| compound | space group | system | method | result |
|---|---|---|---|---|
| Ag3Ir3Au4S8 | P-1 | at 300 K | ML-r2SCAN | lattice contribution to the thermal conductivity with 100 nm grains 1.01 W/(m·K) |
| C$_{12}$H$_{11}$Cl$_{2}$N$_{5}$O$_{2}$ | P$\bar{1}$, No. 2 | - | ML-r2SCAN+rVV10 shifted to the HSE06 gap | predicted energy difference ΔE (absorption onset minus band gap) 0.057 eV |
| SrAg2Pt2 | I4/mmm | - | ML-r2SCAN | volume-normalized absorption cross section of a small nanosphere in water (400–700 nm) 16.9 μm²/μm³ |
| Ca$_{3}$SnTe$_{4}$ | P4/mmm, No. 123 | - | ML-r2SCAN+rVV10 | volume 32.3 Å³ per atom |
| ZnB2O3F2 | P31m, #157 | T/K = 300 | ML-r2SCAN+rVV10 | coherence contribution to lattice thermal conductivity in percent 3.4 |
| La$_{3}$Bi | Pmm2, No. 25 | - | ML-r2SCAN | density of states at the Fermi energy including spin-orbit interaction 0.98 per eV per atom |
| Nb5Sb4S6 | Cmc21 | - | ML-r2SCAN+rVV10 | B/G 1.70 |
| Zr(SO$_{3}$)$_{2}$ | P2$_{1}$/c, No. 14 | - | ML-r2SCAN | F$_{vib}$(600 K) -33 meV per atom |